Values estimated by a neural network for possibly hypothetical materials (not first-principles results):

ML-r²SCAN with HSE06 band edges run on ZnCu2GeSe4 in I-42m, #121, antimony substituting for germanium, in the growth that favours it most (remark: further charges may be stable) finished: ΔH_f (E_F = E_VBM + E_g/2) = 1.08 eV
ML-r2SCAN run on Mg3Na2F8 in R-3m, #166 finished: G = 26.3 GPa
ML-r²SCAN+D4 run on (11-23)-oriented Sb4Se2S surface in R-3m, #166 finished: work function φ = 4.32 eV
ML-r2SCAN run on Li5Pt8O16 in P1 finished: E_form = -1.04 eV per atom
ML-r2SCAN run on Ni6In2Ti3Ge3Te7 in C2/m, #12 finished: G = 26.5 GPa
ML-HSE06 run on Hg3BeH2F6 in Cm, #8 finished: estimated E_g = 2.59 eV
ML-r²SCAN+rVV10 run on C26H38Ge2N4 in P-1, #2 finished: CBM effective mass = 4.9 m₀
ML-r2SCAN run on AcUVO7 in I41/a (remark: without LO-TO splitting) finished: top zone-centre optical mode = 890 1/cm